Estimates, from a fitted model

# ML-estimated formation enthalpy per atom [eV/atom]; ML-estimated bulk modulus K [GPa]
NdCd2 -0.41 55
Nd3Sb5S12 -1.07 42.6
BrH4Al(NO4)2 -0.89 21.8
Co8.46Mo4.54 -0.04 247
CuCdS2 -0.48 69
FeS1.3O0.03 -0.57 46.7
Mo3PtBr6O7 -1.22 18.9
Na5Cs2NdF10 -3.26 33.9
Ti0.94Al0.06O2 -3.27 201
KLa2Ga2ReO10 -2.63 92
Cm YPd -0.86 90
Cs3BrO -1.57 16.6
W0.98Mo0.02N0.98 -0.26 396
Ge1.02Se0.01O -1.38 39.8
HoSCl -2.48 36.9
Pd0.03Sn0.97P -0.16 62
LuPd5 -0.51 159
LiHoS2 -2.10 52
P21/c AgSn -0.02 65
Ru4Al3 -0.55 211
SiH2 0.06 8.0
KB3Se5 -0.47 18.4
LaAl1.03Ni3.97 -0.49 128
PrOF -4.16 122
Ta2Co3O8 -2.25 164
CuAs2O6 -1.29 122
HgBr2O6 -0.13 22.2
TaO3 -2.91 148
K3SeO4 -1.68 29.8
Zr0.65Cd0.35O2 -2.92 171
VTi2 -0.01 114
CoFeO3 -1.52 223